La2Au4InGe3 (space group P-4m2) by ML-r2SCAN meta-GGA => plasma frequency 4.3 eV
Sr5(PO4)3F (space group #176) by ML-r2SCAN meta-GGA => m_e* 0.5 m₀
K3Na2SnP3 (space group #64) by ML-r2SCAN+rVV10 => hole mass 2.3 m₀
1L Bi2Te3/ZrSiTe interface by ML-r2SCAN+rVV10 with HSE06 band edges (remark: this method failed a lab check) => Φ_Bn -0.1 eV